Estimated by a model fitted to DFT

When the Al_C substitutional defect paired with the F-on-C substitution at nearest-neighbour distance in 4H-SiC is calculated with ML-predicted HSE06, the fixed-charge binding energy (q = +1) is 1.88 eV.

When Ni occupying one Ga site as a nearest neighbour of Lu on the Ga sublattice in zinc-blende GaAs is calculated with ML-HSE06, the binding energy of the 0 complex is 0.04 eV.

When an interstitial vanadium atom paired with an interstitial chromium atom in diamond cubic silicon is calculated with ML-HSE (remark: shallow levels aren't counted), the charge-state transition level (1+/0) referenced to the VBM is 1.06 eV.

We ran ML-predicted HSE06 on P on O's site next to Ta on Hf's site in monoclinic HfO2 and found that its charge-conserving binding energy for P_O(+1) + Ta_Hf(+1) → P_O–Ta_Hf(+2) is 0.14 eV.

We ran ML-estimated HSE06 on Sc at a site normally held by Al as a nearest neighbour of Sn on the Al sublattice in wurtzite AlN and found that its binding energy of the -1 complex is 0.31 eV.

When C at a site normally held by Al and Sc on the Al sublattice side by side in sapphire (Al2O3) is calculated with estimated HSE06 (remark: shallow levels aren't counted), the transition level above valence band (+2/+1) is 0.69 eV.

We ran ML-predicted HSE06 on a F_i interstitial next to a Ni interstitial in cubic In2O3 and found that its binding energy associated with F_i(-1) + Ni_i(+1) → F_i–Ni_i(0) is 0.62 eV.

We ran estimated r2SCAN on interstitial Fe diffusion in Ga2O3 (C2/m) (β-phase, charge +1) and found that its activation energy for migration is 0.13 eV.

When Lu on Hf's site next to Ta on Si's site in hafnon (HfSiO4) is calculated with estimated HSE06 (remark: shallow levels aren't counted), the location of ε(-2/-4) above the valence band edge is 7.23 eV.

When a zinc atom occupying an yttrium site paired with a vacant oxygen site in bixbyite Y2O3 is calculated with ML-estimated HSE06, the binding energy (positive if they attract) (Fermi level at mid-gap) is 1.64 eV.

We ran ML-predicted HSE06 on the S-on-N substitution as a nearest neighbour of Hf substituting for Si in beta-Si3N4 and found that its binding energy of the neutral pair is 0.91 eV.

We ran ML-predicted r2SCAN on Cl_O bound to a nearest-neighbour O vacancy in the +1 charge state in MgO (rock-salt) and found that its migration barrier is 4.61 eV.

We ran ML-HSE06 on Al on In's site next to Te on As's site in CuAu-I ordered InGaAs2 (an ordered alloy) and found that its binding energy associated with Al_In(0) + Te_As(+1) → Al_In–Te_As(+1) is -0.04 eV.

When the C_Ga-Zr_Ga pair in wurtzite GaN is calculated with estimated HSE06, the binding energy for all-neutral constituents is 0.79 eV.

When As on Ge's site next to I on Si's site in zinc-blende SiGe (F-43m) (an ordered alloy) is calculated with surrogate HSE06, the binding energy of the neutral pair is 1 eV.

When vanadium at an interstitial site adjacent to Ba substituting for Zr in monoclinic ZrO₂ is calculated with ML-estimated HSE06, the complex binding energy ((Ba_{Zr}–vanadiumᵢ) (q = 0) from Ba_{Zr} (q = -2) + vanadiumᵢ (q = +2), positive = bound) is 1.22 eV.

When a complex of As at a site normally held by O and Se on the O sublattice at nearest-neighbour separation in zincite (ZnO) is calculated with ML-estimated HSE06, the binding energy of the +3 complex is 0.97 eV.

When the 1NN complex of a single O vacancy with Cd occupying one Ce site in fluorite CeO2 is calculated with surrogate HSE06, the neutral complex dissociation energy is 5.14 eV.

When Ta in interstitial configuration carrying total charge +5 in fluorite CaF2 is calculated with ML-predicted r2SCAN, the hopping barrier for long-range diffusion is 3.41 eV.

We ran ML-HSE06 on a complex of substitutional Sn on the Ge site and an interstitial C atom at nearest-neighbour separation in α-Ge and found that its binding energy (positive if they attract) (Sn_Ge(0) + C_i(0) → Sn_Ge–C_i(0)) is 0.22 eV.

When a complex of P in place of one Sn atom and a Si_O substitution in rutile SnO2 is calculated with ML-predicted HSE06, the binding energy for P_Sn(+1) + Si_O(+2) → P_Sn–Si_O(+3) is 1.27 eV.

We ran ML-HSE06 on a complex of Ag at a Ga site and a C atom at an interstitial site in zinc-blende GaP (remark: shallow levels aren't counted) and found that its transition level above valence band (0/-1) is 0.96 eV.

When N on B's site next to a vacancy of B in h-BN (P63/mmc) is calculated with estimated HSE06, the binding energy (positive if they attract) (N_B(0) + v_B(-2) → N_B–v_B(-2)) is 1.52 eV.